Properties predicted by machine learning for materials that may not exist.

With ML-r2SCAN, we obtain for MgZnHgF6 (Immm) a predicted SOC-corrected minimum direct gap of 3.05 eV.

Calculations on Al2Cd4Te3Se3S (P-1) with ML-r2SCAN+rVV10 yield a predicted SOC-corrected minimum direct gap of 1.47 eV.

Calculations on SnSb3N (Cc) with ML-HSE06 yield a predicted SOC-corrected minimum direct gap of 0.67 eV.

Calculations on Ba3CaHfWO9 (P63mc) with ML-HSE06 yield a predicted SOC-corrected minimum direct gap of 4.36 eV.

With ML-r2SCAN+rVV10, we obtain for C16H22Cl6F2Bi2Ti (P-1) a predicted SOC-corrected minimum direct gap of 2.39 eV.

Calculations on Li(NH3)At (P21) with ML-HSE06 yield a predicted SOC-corrected minimum direct gap of 3.59 eV.

With ML-HSE06, we obtain for ZnPdWO6 (P2/m) a predicted SOC-corrected minimum direct gap of 2.34 eV.

With ML-HSE06, we obtain for Fr2Hg2Te2O (C2/m) a predicted SOC-corrected minimum direct gap of 1.37 eV.

Calculations on AlSnTaO6 (P-31c) with ML-r2SCAN yield a predicted SOC-corrected minimum direct gap of 3.67 eV.

Calculations on Ba4Cd2S5O2 (P-1) with ML-GW (G0W0@HSE06) yield a predicted SOC-corrected minimum direct gap of 3.71 eV.

Calculations on Ga2Te3 (I41md) with ML-HSE06 yield a predicted SOC-corrected minimum direct gap of 1.70 eV.

Calculations on ordered ZnGe0.5Si0.5As0.125P1.875 (P1) with ML-r2SCAN yield a predicted SOC-corrected minimum direct gap of 1.57 eV.